ML-RPBE predicts that the (11-2) surface of Ru2Bi5O12 (C2/m, No. 12) has an adsorption energy of H by RPBE of -0.86 eV.